Machine-learning estimates, not calculations

Calculations on a gold (100)/AlInAs$_2$ (001) [zincblende (100)] junction with ML-predicted r2SCAN+rVV10 (remark: this method failed a lab check: work of separation) yield a work of separation of 1.5 J/m².
Calculations on a lanthanum bismuthide (100)/tin dioxide (110) junction with ML-predicted r2SCAN+rVV10 (remark: this method failed a lab check: work of separation) yield a work of separation of 1.5 J/m².
With ML-predicted r2SCAN+rVV10, we obtain for a BaAg$_2$ (011)/ruthenium diphosphide (001) junction (remark: this method failed a lab check: work of separation) a work of separation of 1.7 J/m².
Calculations on a ScNiSb (110)/cubic carbon (111) junction with ML-predicted r2SCAN+rVV10 yield a work of separation of 3.7 J/m².
With ML-predicted r2SCAN+rVV10, we obtain for a scandium dodecaboride (111)/hexagonal boron nitride (0001) junction (remark: this method failed a lab check: work of separation) a work of separation of 0.4 J/m².
Calculations on a scandium arsenide (100)/trimolybdenum silicide (100) junction with ML-predicted r2SCAN+rVV10 yield a work of separation of 2.1 J/m².
With ML-predicted r2SCAN+rVV10, we obtain for a LaPb$_3$ (100)/hafnium nitride (100) junction a work of separation of 1.5 J/m².
Calculations on a bismuth oxybromide (001)/CaZn$_2$P$_2$ (10$\bar{1}$1) junction with ML-predicted r2SCAN+rVV10 yield a work of separation of 0.4 J/m².
Calculations on a Bi$_2$GeTe$_4$ (0001)/lanthanum gallate (110) junction with ML-predicted r2SCAN+rVV10 yield a work of separation of 0.3 J/m².
With ML-predicted r2SCAN+rVV10, we obtain for a BaNb$_4$O$_6$ (100)/lanthanum nitride (100) junction (remark: this method failed a lab check: work of separation) a work of separation of 2.2 J/m².
With ML-predicted r2SCAN+rVV10, we obtain for a krypton difluoride (101)/samarium oxysulfide (01$\bar{1}$1) junction a work of separation of 2 J/m².
Calculations on the tantalum monoboride (101)/nickel (111) interface with ML-predicted r2SCAN+rVV10 (remark: this method has passed no lab check, and failed one on pairs that react) yield a work of separation of 4.2 J/m².
With ML-predicted r2SCAN+rVV10, we obtain for a nickel germanide (001)/ruthenium (0001) junction a work of separation of 3.4 J/m².
Calculations on a cesium hexachloroplumbate(IV) (100)/aluminum nitride (11$\bar{2}$0) junction with ML-predicted r2SCAN+rVV10 yield a work of separation of 0.4 J/m².
With ML-predicted r2SCAN+rVV10, we obtain for a Zr$_2$InN (0001)/lanthanum oxybromide (001) junction (remark: this method failed a lab check: work of separation) a work of separation of 0.6 J/m².
Calculations on a ScRh$_3$ (111)/silver bromide (100) junction with ML-predicted r2SCAN+rVV10 (remark: this method failed a lab check: work of separation) yield a work of separation of 1.6 J/m².
Calculations on a Ti$_3$B$_4$ (001)/Pt$_3$Si (10$\bar{1}$) junction with ML-predicted r2SCAN+rVV10 yield a work of separation of 4.4 J/m².
With ML-predicted r2SCAN+rVV10, we obtain for Pm-3m SrTiO3(110) on P-3m1 Ho2O2Se(01-11) a work of separation of 1 J/m².
Calculations on a barium stannate (110)/silica (100) (P4$_1$2$_1$2) junction with ML-predicted r2SCAN+rVV10 yield a work of separation of 2.8 J/m².
Calculations on a dihafnium sulfide (10$\bar{1}$0)/RbLuS$_2$ (0001) junction with ML-predicted r2SCAN+rVV10 (remark: this method failed a lab check: work of separation) yield a work of separation of 0.2 J/m².
Calculations on a niobium-germanium (110)/lead fluoride (110) junction with ML-predicted r2SCAN+rVV10 (remark: this method failed a lab check: work of separation) yield a work of separation of 2 J/m².
With ML-predicted r2SCAN+rVV10, we obtain for a thorium (111)/Ti$_2$GaN (0001) junction a work of separation of 3.2 J/m².
Calculations on a MnIr (110)/Pt$_3$Ge$_2$ (101) junction with ML-predicted r2SCAN+rVV10 yield a work of separation of 3.4 J/m².
With ML-predicted r2SCAN+rVV10, we obtain for I-42d AgGaSe2(101) on Fm-3m SrS(100) a work of separation of 0.5 J/m².
Calculations on a vanadium (100)/Ga$_4$GeO$_8$ (20$\bar{1}$) junction with ML-predicted r2SCAN+rVV10 (remark: this method failed a lab check: work of separation) yield a work of separation of 1.5 J/m².
Calculations on P63/mmc Zr(0001) on F-43m AlSb(111)A with ML-predicted r2SCAN+rVV10 (remark: this method failed a lab check: work of separation) yield a work of separation of 2.4 J/m².
With ML-predicted r2SCAN+rVV10, we obtain for Fm-3m Ag(110) on Fm-3m SrF2(111) (remark: this method failed a lab check: work of separation) a work of separation of 0.4 J/m².
With ML-predicted r2SCAN+rVV10, we obtain for a Mo$_3$Te$_4$ (10$\bar{1}$1)/copper germanide (001) junction a work of separation of 1.1 J/m².
Calculations on a molybdenum phosphide (0001)/copper indium diselenide (101) junction with ML-predicted r2SCAN+rVV10 (remark: this method failed a lab check: work of separation) yield a work of separation of 3.2 J/m².
With ML-predicted r2SCAN+rVV10, we obtain for I4/mcm Ta2Si(112) on Pm-3m TiTc(111) a work of separation of 5 J/m².
Calculations on a distrontium silicide (001)/strontium sulfide (100) junction with ML-predicted r2SCAN+rVV10 yield a work of separation of 0.6 J/m².
With ML-predicted r2SCAN+rVV10, we obtain for Pbcm TlF(100) on I4/mmm Ba4As2O(001) a work of separation of 0.5 J/m².